Estimates for ideal, clean interfaces

When R-3m LaCuO2(01-12) on Pnnm FeSe2(101) is calculated with ML-r2SCAN+rVV10, the ideal work of separation is 0.58 J m-2. We ran ML-r2SCAN+rVV10 on a hexagonal CuScO2(11-20)/tetragonal Cu2ZnSnSe4(100) stack and found that its ideal work of separation is 0.65 J m-2. When I4/mcm CuAl2(110) on Cmcm TaB(111) is calculated with ML-r2SCAN+rVV10, the ideal work of separation is 3.48 J m-2. When a hexagonal C(0001)/monoclinic BaBiO3(10-1) stack is calculated with ML-r2SCAN+rVV10 (remark: this method failed a lab check: work of separation), the ideal work of separation is 0.35 J m-2. We ran ML-r2SCAN+rVV10 on Cmcm NbB(111) on Pbam PbZrO3(011) (remark: this method failed a lab check: work of separation) and found that its ideal work of separation is 1.89 J m-2. When P-3m1 NiTe2(0001) on I4/m Hf5Te4(110) is calculated with ML-r2SCAN+rVV10, the ideal work of separation is 0.86 J m-2. When Fd-3m HfW2(100) on Pbca ZnAs(100) is calculated with ML-r2SCAN+rVV10 (remark: this method failed a lab check: work of separation), the ideal work of separation is 3.67 J m-2. We ran ML-r2SCAN+rVV10 on a cubic Ar(110)/tetragonal La2O2Te(101) stack and found that its ideal work of separation is 0.14 J m-2. We ran ML-r2SCAN+rVV10 on a cubic Au(111)/rhombohedral RbErO2(10-14) stack (remark: this method failed a lab check: work of separation) and found that its ideal work of separation is 0.77 J m-2. We ran ML-r2SCAN+rVV10 on Im-3m Mo(100) on Fddd TiGe2(001) and found that its ideal work of separation is 4.18 J m-2. When a rhombohedral NaTmS2(0001)/cubic CsPbF3(110) stack is calculated with ML-r2SCAN+rVV10, the ideal work of separation is 0.42 J m-2. We ran ML-r2SCAN+rVV10 on a hexagonal NbB2(10-11)/hexagonal FeSn(10-10) stack and found that its ideal work of separation is 2.27 J m-2.